{"formula": "1L-ZrSe3 contacted by Au(100)", "xc": "ML-r2SCAN+rVV10 with HSE06 band edges", "remark": "this method failed a lab check", "electron barrier height [eV]": 0.33}
{"formula": "amorphous Ta93Cr7 oxide", "xc": "ML-r2SCAN with HSE06's shift", "remark": "a learned potential made the glass; this method failed a lab check", "predicted Tauc gap energy E_T [eV]": 4.51}
{"formula": "VSb2O4", "sg": "#135", "xc": "ML-DFT (r2SCAN)", "predicted energy gap [eV]": 0.00}
{"formula": "Eu3SbH", "sg": "#221", "xc": "ML-DFT-PBEsol", "predicted energy gap [eV]": 0.00}
{"formula": "manganese cobalt sulfide MnCoS2", "sg": "#115", "case": "(112) surface", "xc": "ML-DFT (r2SCAN)", "ionization potential [eV]": 5.31}
{"formula": "scandium aluminum oxide ScAlO3", "sg": "#62", "case": "O-site N", "xc": "ML-hybrid DFT (HSE06)", "remark": "further charges may be stable", "acceptor ionization energy (0/−) [eV]": 2.20}
{"formula": "thallium scandium chromium oxide TlScCr2O8", "sg": "#164", "xc": "ML-DFT (r2SCAN)", "effective mass of a hole (m*_h) [mₑ]": 2.86}
{"formula": "InBi(102) on top of Cu3VSe4(110)", "xc": "ML-r2SCAN+rVV10", "remark": "this method failed a lab check", "work of separation (WoS) [J/m2]": 0.64}
{"formula": "SrNb2O6(010) on top of Mg3Sb2(10-11)", "xc": "ML-r2SCAN+rVV10 with HSE06 band edges", "band offset VBM(SrNb2O6) − VBM(Mg3Sb2) [eV]": -4.38}
{"formula": "NaAlS2", "sg": "I-42d", "xc": "ML-DFT (r2SCAN)", "high-frequency relative permittivity": 3.75}
{"formula": "monolayer WSe2 on W(100)", "xc": "ML-r2SCAN+rVV10", "unrelaxed work of adhesion [J/m2]": 1.60}
{"formula": "rubidium bismuth molybdenum oxide RbBiMo2O8", "sg": "#164", "case": "(10-13) surface", "xc": "ML-DFT (r2SCAN)", "specific surface energy [J/m2]": 0.22}
{"formula": "amorphous Ca0.6Zr0.4O1.02N0.25 on monolayer WS2", "xc": "ML-r2SCAN with hybrid band edges", "remark": "a learned potential made the glass; this method failed a lab check", "band offset CBM(Ca0.6Zr0.4O1.02N0.25) − CBM(WS2) [eV]": 2.62}
{"formula": "MgO2H2(0001) on top of YPO4(110)", "xc": "ML-r2SCAN+rVV10", "remark": "this method failed a lab check", "work of separation (WoS) [J/m2]": 0.44}
{"formula": "Ca3Pt2Sn7 intermetallic", "sg": "#65", "case": "(101) surface", "xc": "ML-DFT (r2SCAN)", "E_vac − E_F [eV]": 3.89}
{"formula": "Na5WSbSe2S6", "sg": "I-4", "xc": "ML-DFT (r2SCAN)", "K_0 [GPa]": 19.3}
{"formula": "RbSbO2", "sg": "#152", "case": "O vacancy migration, ion charge: -2, path: the easiest", "xc": "ML-HSE06 on a learned potential's paths", "E_m [eV]": 0.55}
{"formula": "K3ScB2RhBr3O18", "sg": "#9", "xc": "ML-r2SCAN, quasi-harmonic to first order", "mean linear thermal expansion coefficient at 300 K from r2SCAN [×10⁻⁶ K⁻¹]": 16.3}
{"formula": "magnesium beryllium zinc telluride Mg6BeZn2Te9", "sg": "#1", "xc": "ML-r2SCAN+rVV10", "predicted energy gap [eV]": 2.70}
{"formula": "1L-ZrNCl contacted by ZrC(100)", "xc": "ML-r2SCAN+rVV10", "unrelaxed work of adhesion [J/m2]": 0.52}
{"formula": "Li2CdSiSe4", "sg": "#14", "xc": "ML-DFT (r2SCAN)", "isotope-pure κ_ph at T = 300 K, averaged over directions (BTE, r2SCAN) [W/m·K]": 2.18}
{"formula": "C10H18OS4", "sg": "#4", "xc": "ML-r2SCAN+rVV10", "average electron effective mass [mₑ]": 6.9}
{"formula": "Lu3TiRu7PO24", "sg": "#1", "xc": "ML-hybrid DFT (HSE06)", "predicted energy gap [eV]": 1.25}
{"formula": "1L-PtTe2 contacted by Cr(110)", "xc": "ML-r2SCAN+rVV10 with HSE06 band edges", "remark": "this method failed a lab check", "electron barrier height [eV]": 1.03}